Machine-learning estimates for possibly hypothetical materials (not simulated directly).

crystal; space group; case; functional; ionization potential (IP) [eV]
orthorhombic ZnCd2TeS2(010) surface; Ima2; -; ML-r2SCAN+rVV10; 5.84
trigonal Li2AcInSe4(10-11) surface; P3_121; -; ML-r2SCAN+rVV10; 5.25
monoclinic CsRbIn2S4(110) surface; C2/c; -; ML-r²SCAN; 4.63
orthorhombic sodium pentafluoroantimonate(III); P2_12_12_1; (100) facet; ML-r²SCAN; 6.70